Neural-network predictions for possibly hypothetical materials (not calculations).

With ML-r2SCAN+rVV10 and r2SCAN, we obtain for Sr<sub>6</sub>Ge<sub>9</sub>Sb<sub>2</sub>N<sub>12</sub> (space group R3c, No. 161) an electron Fröhlich coupling constant of 1.24. With ML-r2SCAN, we obtain for PrAsO4 (space group I41/amd) an electron Fröhlich coupling constant of 2.12. Calculations on SrCaSn<sub>2</sub>O<sub>6</sub> (space group Pmn2<sub>1</sub>, No. 31) with ML-r2SCAN yield an electron Fröhlich coupling constant of 1.75. With ML-r2SCAN, we obtain for Li<sub>2</sub>In<sub>3</sub>Ga<sub>2</sub>N<sub>5</sub> (space group Cm, No. 8) an electron Fröhlich coupling constant of 0.43.